Formula & Symmetry & System & Functional & Remark & Result \\
\hline
amorphous Ge36Te39Se25 & - & - & an ML model of a learned potential & - & specific mass 4.88 g/cm3 \\
Ti3Ga on InGaAs2(001) & - & - & ML-r2SCAN meta-GGA & - & interfacial energy 0.01 J m-2 \\
Co2Y5O12 & P1 & - & ML-r²SCAN+U & - & estimated band gap 0.75 eV \\
NiHg8Mg7O16 & C2/m & - & ML-r2SCAN meta-GGA & - & hole eff. mass 3.5 mₑ \\
K3CuO4 & P2/m & - & ML-r2SCAN meta-GGA & - & estimated band gap 0.76 eV \\
PdY2Ge (111) & Fm-3m & - & ML-r2SCAN meta-GGA & - & E_vac − E_F 2.94 eV \\
Ru & P63/mmc & dilute Hf solute & ML-r2SCAN meta-GGA & - & dissolution energy from the elemental solute -0.52 eV \\
Mg3Li2O4 & I-43m & - & ML-r2SCAN meta-GGA & - & G 62 GPa \\
amorphous As21Ge23Se25Te31 & - & - & ML-r²SCAN+rVV10 & a learned potential made the glass & formation energy relative to the pure elements -0.01 eV/atom \\
Td-MoTe2/1L-PtTe2 & - & - & ML-r²SCAN+rVV10 with HSE06 band edges & this method failed a lab check & n-type SBH 0.85 eV \\
a-SiYTaOxNy (Si:Y:Ta = 37:35:28, O:N = 82:18) & - & - & ML-r2SCAN meta-GGA & a learned potential made the glass & estimated electronic gap counting tail states 3.21 eV \\
In2GeTe & I-42d & - & ML-G0W0 with spin-orbit coupling & - & estimated band gap 0.34 eV \\
InAs (110)/LaInO3 (001) & - & - & ML-r²SCAN+rVV10 with HSE06 band edges & - & valence band discontinuity ΔE_v (positive if higher in InAs) 2.17 eV \\
Tl2CdLi3 & P4/mmm & - & ML-r2SCAN meta-GGA & - & estimated band gap 0.00 eV \\
AlN (0001)–Hf3Si2 interface & - & - & ML-r²SCAN with HSE06 band edges & this method failed a lab check & n-type SBH 2.11 eV \\
MnBiSbS4 (100) & Cmc2_1 & - & ML-r²SCAN+rVV10 & - & surface energy 0.46 J m-2 \\